ML estimates for possibly hypothetical materials (not simulated directly):

Within ML-DFT-r2SCAN, MnTiGeO5 in P-1 (remark: without LO-TO splitting) is found to have an ω_max(Γ) of 860 1/cm.

Within ML-r2SCAN+rVV10, Zn2Cd2Hg2Se3S3 in No. 1 is found to have a valence-band hole effective mass of 0.73 m_e.

Mg2MnH7 in No. 102 was studied in ML-DFT-HSE06, where its predicted bandgap energy equals 3.32 eV.

Within ML-DFT-r2SCAN, Sc8Si8PdRu3 in No. 127 is found to have a B_0 of 133 GPa.

A (10-14) slab of Pb2TeO in No. 166 was studied in ML-r2SCAN+rVV10, where its E_vac − E_VBM equals 4.35 eV.

Within ML-DFT-r2SCAN, SrPbPdO4 in No. 19 is found to have an electronic contribution to the dielectric constant of 6.22.

Sc4SiN5 in No. 71 was studied in ML-DFT (LDA), where its G-modulus equals 167 GPa.

Within ML-r2SCAN on a learned potential's paths, V_Sr migration in Sr2Zn in No. 62 (path: the easiest) is found to have an activation energy for migration of 0.33 eV.

A (001) slab of LaZnO2 in No. 11 was studied in ML-DFT-r2SCAN, where its work function equals 3.46 eV.

I4/mmm Cs2HgO2 (001) grown on P4_2/mnm SnO2 (110), coincidence cell 2 was studied in ML-r2SCAN+rVV10 (remark: this method failed a lab check), where its work of separation equals 0.45 J/m^2.

S on Y's site in Y2O3 in P-3m1 was studied in ML-DFT-HSE06 (remark: further charges may be stable), where its acceptor ionization energy (0/-1) equals 2.54 eV.

K4AlSe3 in No. 12 was studied in ML-r2SCAN+rVV10, where its conduction-band effective mass equals 0.50 m_e.

A (010) slab of Ba3Al7Pd5Au in No. 26 was studied in ML-DFT-r2SCAN, where its surface energy σ equals 0.89 J/m^2.

Within ML-GW (G0W0@r2SCAN), CaV2O6 in C2/c is found to have a predicted bandgap energy of 5.71 eV.

PbTiO3/Ba0.5Sr0.5ZrO3 on BaSn0.5Ge0.5O3(001) was studied in an ML model of a dielectric-dependent hybrid+SOC (remark: this method failed a lab check), where its conduction band lineup (Ba0.5Sr0.5ZrO3 measured from PbTiO3) equals 1.69 eV.

ordered Rb2.5Li2.5SnP3 in No. 29 was studied in ML-DFT-r2SCAN, where its high-frequency dielectric constant ε_∞ (r2SCAN) equals 5.82.